ML estimates.

compound & space group & case & functional & remark & result \\
\hline
PdReN2 & P-6m2 & (10-10) slab & ML-PBEsol & - & work function φ 5.44 eV \\
SrCd4Se2S3 & P-4m2 & - & ML-r2SCAN+rVV10 & - & shear modulus μ 13.5 GPa \\
Cs2MnHf2Se6 & C2/m & - & ML-r2SCAN+rVV10 & - & formation energy from the elements -1.50 eV atom⁻¹ \\
La4TiN5 & I4/m & - & ML-r2SCAN & - & incompressibility 134 GPa \\
K3BAs2 & C2/c & Ni on As's site & ML-HSE06 & further charges may be stable & ε(0/1+) − Ev 0.10 eV \\
RhIn5Ni2 & I4/mmm & - & ML-r2SCAN & - & predicted band gap 0.00 eV \\
Ta4PPd2C4 & P3m1 & - & ML-r2SCAN & - & shear modulus μ 110 GPa \\
NaY5W12O32 & Pm & (010) surface, from the bulk band edges & ML-HSE06 & - & E_vac − E_VBM 5.14 eV \\